These calculated values have been blurred a little, so none is exact

- gallium nitride (GaN), Fe(Ga)–In(Ga) complex: approximate HSE (0/1−) level relative to the valence band maximum 2.91 eV
- monoclinic HfO2 (P2_1/c), C(O)–Zr(Hf) complex: approximate HSE (3+/1+) level's depth below the conduction band minimum 3 eV
- aluminum nitride (AlN), Si(Al)–V(N) complex: approximate HSE (remark: Si_Al–v_N(+4) may not be converged) (4+/2+) level's depth below the conduction band minimum 4.78 eV
- zircon-type HfSiO4, Ti(Hf)–H(i) complex: approximate HSE (1+/0) level relative to the valence band maximum 3.75 eV
- sapphire (Al2O3), La(Al)–Cu(i) complex: approximate HSE binding energy of the complex (positive if bound) for La(Al)^0 + Cu(i)^1+ ⇌ (La(Al)–Cu(i))^1+ 0.38 eV
- zinc selenide (ZnSe), Cl(Se)–Cl(Se) complex: approximate HSE (remark: the host may rearrange around Cl_Se–Cl_Se(0)) (2+/0) level relative to the valence band maximum 1.95 eV
- Ge, As(Ge)–S(Ge) complex: approximate HSE binding energy of the complex (positive if bound) for As(Ge)^1+ + S(Ge)^0 ⇌ (As(Ge)–S(Ge))^1+ 1.02 eV
- beta-Ga2O3, Li(Ga)–Ti(Ga) complex: approximate HSE (0/1−) level relative to the valence band maximum 1.31 eV
- wurtzite BeO (P6_3mc), Li(Be)–V(Be) complex: approximate HSE (remark: Li_Be–v_Be can rearrange into a lower defect) binding energy of the complex (positive if bound) for Fermi energy at mid-gap -1.25 eV
- MgO (Fm-3m), B on Mg's site next to a vacancy of Mg: approximate HSE binding energy of the complex (positive if bound) for B(Mg)^1+ + V(Mg)^2- ⇌ (B(Mg)–V(Mg))^1- 1.99 eV
- alpha-quartz SiO2, Hf(Si)–Cu(i) complex: approximate HSE binding energy of the complex (positive if bound) for Hf(Si)^0 + Cu(i)^2+ ⇌ (Hf(Si)–Cu(i))^2+ 0.46 eV
- ordered Hf0.5Zr0.5O2 (Pc), Al(Hf)–Si(Hf) complex, ordered alloy: approximate HSE (remark: some electrons of Al_Hf–Si_Hf(-3) may be the host's own; some electrons of Si_Hf(-2) may be the host's own) binding energy of the complex (positive if bound) for Fermi energy at the conduction band edge 0.35 eV
- 4H-SiC (P63mc), Ti on Si's site next to a vacancy of Si: approximate HSE (remark: Ti_Si–v_Si(-1) can rearrange into a lower defect; Ti_Si–v_Si can rearrange into a lower defect; v_Si can rearrange into a lower defect) binding energy of the complex (positive if bound) for Ti(Si)^0 + V(Si)^1- ⇌ (Ti(Si)–V(Si))^1- 0.63 eV
- β-Si3N4, O(N)–P(Si) complex: approximate HSE (remark: some electrons of O_N–P_Si(-4) may be the host's own; O_N–P_Si(-4) may not be converged) (2−/4−) level relative to the valence band maximum 5.73 eV
- Si, Au(Si)–Te(Si) complex: approximate HSE (remark: at or just beyond a band edge in HSE06) (2+/1+) level relative to the valence band maximum 0.08 eV
- monoclinic ZrO2, C(O)–C(O) complex: approximate HSE (remark: a level of C_O–C_O may be missing) (4+/2+) level's depth below the conduction band minimum 2.96 eV